AlZrPtZn [F-43m, no. 216] by ML-r²SCAN -> average sound velocity 2.1 km s⁻¹
Y2PtTe2 [Pn-3m] by ML-r2SCAN+rVV10 -> average sound velocity 2.1 km s⁻¹
Cu15Ni6B4Pd15 [Ama2, no. 40] by ML-r²SCAN -> average sound velocity 2.7 km s⁻¹
YMgZn6 [Amm2] by ML-r²SCAN -> average sound velocity 2.3 km s⁻¹
YMg2Ga [Cmcm, no. 63] by ML-r²SCAN -> average sound velocity 3.4 km s⁻¹
TaAuGa [Pbam, no. 55] by ML-r²SCAN -> average sound velocity 2.3 km s⁻¹
Hf2AsS [P63/mmc, no. 194] by ML-r²SCAN -> average sound velocity 2.9 km s⁻¹
MgZr2In [I4/mmm, no. 139] by ML-r²SCAN -> average sound velocity 3.0 km s⁻¹
Ba3Cu2Sn2AsP5 [P4mm, no. 99] by ML-r²SCAN -> average sound velocity 2.6 km s⁻¹
Mn2Pd6Pt [C2/m] by ML-r²SCAN -> average sound velocity 2.5 km s⁻¹
LaScPt2Zn2 [P-3m1] by ML-r²SCAN -> average sound velocity 1.7 km s⁻¹
KFe2P2 [I4/mmm] by ML-r²SCAN -> average sound velocity 3.1 km s⁻¹